{"compound": "BaSi(PO4)2", "space_group": "C2/m", "method": "ML-r²SCAN", "total infrared intensity [km/mol]": 9834}
{"compound": "Si5Ni6Pd4S20", "space_group": "P-1", "method": "ML-r2SCAN and HSE06", "total infrared intensity [km/mol]": 5890}
{"compound": "Ag2GaBO4", "space_group": "I-4", "method": "ML-r²SCAN", "total infrared intensity [km/mol]": 5858}
{"compound": "Ga6Al7Sb13", "space_group": "R3", "method": "ML-r2SCAN+rVV10 and r2SCAN", "total infrared intensity [km/mol]": 3068}
{"compound": "LuTiO4", "space_group": "P21/c", "method": "ML-r2SCAN and HSE06", "total infrared intensity [km/mol]": 6861}
{"compound": "NiMoO3", "space_group": "P1", "method": "ML-r2SCAN+U and HSE06", "total infrared intensity [km/mol]": 4736}
{"compound": "Ba3CaS4", "space_group": "Cmmm", "method": "ML-r2SCAN+rVV10 and r2SCAN", "total infrared intensity [km/mol]": 3112}
{"compound": "YHfO2N", "space_group": "Pnma", "method": "ML-r²SCAN", "total infrared intensity [km/mol]": 7079}
{"compound": "Sr3Ca3Ga2GePtO13", "space_group": "P21/c", "method": "ML-r²SCAN", "total infrared intensity [km/mol]": 15373}
{"compound": "Ca4BiSbS", "space_group": "Cmcm", "method": "ML-r2SCAN+rVV10 and r2SCAN", "total infrared intensity [km/mol]": 2563}
{"compound": "Ag3Ga2AlS6", "space_group": "P1", "method": "ML-r²SCAN", "total infrared intensity [km/mol]": 3636}
{"compound": "Rb4SbVO", "space_group": "I4mm", "method": "ML-r2SCAN+rVV10 and r2SCAN", "total infrared intensity [km/mol]": 1413}
{"compound": "AlS2", "space_group": "P-1", "method": "ML-r2SCAN+rVV10 and r2SCAN", "total infrared intensity [km/mol]": 1061}
{"compound": "Y12As3PS12", "space_group": "Pmma", "method": "ML-r2SCAN+rVV10 and r2SCAN", "total infrared intensity [km/mol]": 12903}
{"compound": "Ca2LaSm3Mg6Ag4Se16", "space_group": "Pmma", "method": "ML-r2SCAN+rVV10 and r2SCAN", "total infrared intensity [km/mol]": 7104}
{"compound": "Ni2PdTiO6", "space_group": "I-42m", "method": "ML-r2SCAN+U and HSE06", "total infrared intensity [km/mol]": 9274}